{"formula": "Sb", "sg": "R-3m", "case": "dilute Fe impurity", "xc": "ML-r2SCAN+rVV10", "E_sol relative to the pure solute element [eV]": 1.74}
{"formula": "interface of β-Al0.25In0.25Ga1.5O3 with β-(AlxGa1−x)2O3 (x = 0.75) on a (−201) β-Al1.25Ga0.75O3 substrate", "xc": "an ML model of a dielectric-dependent hybrid + spin-orbit coupling", "remark": "this method failed a lab check", "conduction band lineup (β-Al1.5Ga0.5O3 measured from β-Al0.25In0.25Ga1.5O3) [eV]": 1.27}